Values estimated by a neural network for known or invented materials.

When a-Te67Ti16In13Sb4 is calculated with ML-r2SCAN+rVV10 (remark: a learned potential made the glass), the formation energy is -0.29 eV/atom.

When amorphous Zr56Cu44 alloy is calculated with ML-r2SCAN (remark: a learned potential made the glass), the formation energy is -0.03 eV/atom.

We ran ML-r2SCAN+rVV10 on a-Ti55N28Zr9H8 (mass density 2.475 g cm⁻³) (remark: a learned potential made the glass) and found that its formation energy is -0.98 eV/atom.

When a-GeO2-WO3 (molar ratio 83:17) is calculated with ML-r2SCAN+rVV10 (remark: a learned potential made the glass), the formation energy is -1.80 eV/atom.

When a-ZnO-Ta2O5-Ga2O3-WO3 (molar ratio 42.7:20.7:12.7:24) is calculated with ML-r2SCAN+rVV10 (remark: a learned potential made the glass), the formation energy is -2.34 eV/atom.

We ran ML-r2SCAN+rVV10 on a-Ta2O5-La2O3-Bi2O3-Al2O3 (molar ratio 30:30:22:18) (remark: a learned potential made the glass) and found that its formation energy is -2.99 eV/atom.

When a-ZnO-In2O3-SnO2 (25 mol% SnO2 and 13.6 mol% In2O3, balance ZnO) is calculated with ML-r2SCAN+rVV10 (remark: a learned potential made the glass), the formation energy is -1.67 eV/atom.

When amorphous Al37Si32Fe22B9 oxide is calculated with ML-r2SCAN+rVV10 (remark: a learned potential made the glass), the formation energy is -2.84 eV/atom.